BiH28Mg8Na3Ru4 (P63/mmc, No. 194) | ML-r²SCAN | hole effective mass 9.7 mₑ
amorphous S59Hf41 oxide | ML-r²SCAN with HSE06's shift (remark: a learned potential made the glass; this method failed a lab check) | predicted optical band gap (Tauc) 6.06 eV
interface between a-BaTaO3 and GaAs | ML-r²SCAN with hybrid band edges (remark: a learned potential made the glass; this method failed a lab check) | electron injection barrier 1.89 eV
Ti6C5 (C2/m), (131) surface | ML-r²SCAN | surface energy γ 2.01 J m⁻²